Machine-learning estimates for materials that may not exist

* BaAsF10B (R3): ML-r2SCAN E_f -3.03 eV atom⁻¹
* Mo, dilute-limit Zr incorporation: ML-r2SCAN E_sol relative to the pure solute element -0.18 eV
* nickel monoaluminide (110) on magnesium aluminate (001): ML-r²SCAN+rVV10 with HSE06 band edges n-type Schottky barrier 3.29 eV
* β-Al0.25In0.5Ga1.25O3–β-Ga2O3 heterointerface, (−201) orientation, at the in-plane lattice constant of β-AlGaO3: an ML model of a dielectric-dependent hybrid+SOC (remark: this method failed a lab check) valence band discontinuity ΔE_v (positive if higher in the first layer) 0.43 eV
* ML tungsten disulfide channel with an amorphous Ca0.9Si0.1O1.1 dielectric: ML-r²SCAN with hybrid band edges (remark: a learned potential made the glass; this method failed a lab check) electron injection barrier 3.01 eV
* hexagonal hafnium diboride (0001)/rhombohedral Y6WO12(10-11): ML-r²SCAN+rVV10 with HSE06 band edges (remark: this method failed a lab check) n-type Schottky barrier 0.35 eV
* Mg3Sr2O3Te2 (P321): ML-r2SCAN E_f -2.32 eV atom⁻¹
* Hf3TiN2 (Immm), (010) surface: an ML model of the study of adsorption in HSE06 (starting from r²SCAN's structures) energy of hydrogen adsorption with the Heyd–Scuseria–Ernzerhof (HSE06) functional -1.20 eV